Surrogate-model predictions for real and hypothetical materials (not calculations)

crystal; symmetry; case; theory; remark; result
FeCo (110)/hexagonal CdS (101̄0) interface; -; -; ML-r²SCAN+rVV10 with HSE06 band edges; this method failed a lab check; n-SBH 0.2 eV
tetragonal Ir₂MgZr₂; P4/mbm; -; ML-PBEsol; -; intrinsic resistivity at 300 K 50 micro-ohm cm
a-S-Ge-As-Si-Se (20 at.% Ge, 19 at.% As, 8 at.% Si and 5 at.% Se, balance S); -; -; an ML model of a learned potential; -; specific mass 3.0 g/cc
tetragonal GaRh₂Zr; I4/mmm; -; ML-r²SCAN, quasi-harmonic to first order; -; r2SCAN-calculated average linear thermal expansivity at T = 300 K 9 ×10⁻⁶ K⁻¹
P21/c La2Si2O7(001) on Fm-3m CaSe(100), fit 2; -; -; ML-r²SCAN+rVV10 with HSE06 band edges; -; valence band offset of La₂Si₂O₇ with respect to CaSe -2.7 eV
GaSBr; P3m1; (10-11) surface; ML-r²SCAN+rVV10; -; specific surface energy 0.4 J/m^2
orthorhombic AsCa₂Cl; Pna2₁; -; ML-r²SCAN+rVV10; -; bulk modulus K 36 GPa
NaI (100)/MoO₃ (100) heterojunction; -; -; ML-r²SCAN+rVV10 with HSE06 band edges; -; valence band offset of NaI with respect to MoO₃ 2.9 eV
tetragonal AuCd₂Cu₃Y₂; P4̄m2; (1 1 3) surface; ML-r²SCAN+rVV10; -; specific surface energy 1.4 J/m^2
Re (0001)/B-terminated VB₂ (0001) interface; -; -; ML-r²SCAN+rVV10; this method failed a lab check; interface separation energy 5.1 J/m^2
hexagonal AlMnPt; P6₃/mmc; (101̄2) surface; ML-r2SCAN; -; work function 4.5 eV
BaSc2ZnO5; Pnma; -; ML-r2SCAN; -; αV/3 at 300 K 11 ×10⁻⁶ K⁻¹
cubic Pt; Fm3̄m; Rh in dilute solid solution; ML-r2SCAN; -; enthalpy of dissolution of the solute from its elemental form -0.2 eV
triclinic ordered Ca₂Ta₀.₈₇₅Nb₀.₁₂₅VO₆; P1̄; -; ML-r²SCAN+U; -; bulk modulus K 178 GPa
amorphous zinc magnesium indium gallium oxide (Mg/(Zn+Mg+In+Ga) = 0.29, In/(Zn+Mg+In+Ga) = 0.1, Ga/(Zn+Mg+In+Ga) = 0.09); -; -; ML-r²SCAN+rVV10; a learned potential made the glass; formation energy -2.0 eV atom⁻¹
tetragonal CuFrO₂Rb₂; I4/mmm; -; ML-r²SCAN+rVV10; -; effective mass of a hole (m*h) 4 m_0